These calculated values have been blurred a little, so none is exact

approximate HSE06 run on monoclinic HfO2, one Ba atom in place of a host Hf atom next to an empty O lattice site finished: binding energy (positive if they attract) (Ba_Hf(-2) + v_O(+1) → Ba_Hf–v_O(-1)) = 2.61 eV